Predictions of a model fitted to DFT for real and hypothetical materials (not simulated directly):

Crystal; Symmetry; Theory; Formation energy per atom [eV per atom]
AlSe2PaO8; C2/m, No. 12; ML-DFT (r2SCAN); -2.13